## CdSrAg2Se2F2 (P4mm), at 300 K
ML-r2SCAN results
lattice contribution to thermal conductivity in the isotopically pure limit: 0.78 W m⁻¹ K⁻¹